Crystal  Space group  Method  Estimated smallest direct band-gap energy E_g,dir [eV]
CsBaSc₃Ni₃Bi₄  F4̄3m, no. 216  ML-r2SCAN+rVV10  0.62
CdZnS₂  Pmn2₁, no. 31  ML-DFT-HSE06  2.54